Properties predicted by machine learning for known or invented materials (not first-principles results)

ML-r2SCAN+rVV10 predicts that a film of hexagonal MoP(10-10) on cubic La(100) (remark: this method failed a lab check) has a work of interfacial separation of 3.18 J/m2.